At the ML-DFT-r2SCAN level, CaPt$_{4}$In (F$\bar{4}$3m) shows a ρλ of 16 ×10⁻¹⁶ Ω m².
According to ML-DFT-r2SCAN, TaNb$_{14}$Ir (Cmmm) has a ρλ of 7 ×10⁻¹⁶ Ω m².
According to ML-DFT-r2SCAN, Zr5Ag2Zn (I4/mcm) has a ρλ of 22 ×10⁻¹⁶ Ω m².
At the ML-DFT-r2SCAN level, Zn$_{4}$Cu$_{3}$ (Immm) shows a ρλ of 8 ×10⁻¹⁶ Ω m².
At the ML-DFT-r2SCAN level, Ba$_{5}$Y$_{4}$Ag$_{2}$IrRh$_{2}$ (R$\bar{3}$m) shows a ρλ of 30 ×10⁻¹⁶ Ω m².
According to ML-DFT-r2SCAN, Mg$_{2}$Au$_{2}$In$_{3}$ (C2/m) has a ρλ of 13 ×10⁻¹⁶ Ω m².
According to ML-DFT-r2SCAN, HfFeNiAl (F-43m) has a ρλ of 16 ×10⁻¹⁶ Ω m².
According to ML-DFT-r2SCAN, Si10Ag2Pd15Au3 (C2/m) has a ρλ of 21 ×10⁻¹⁶ Ω m².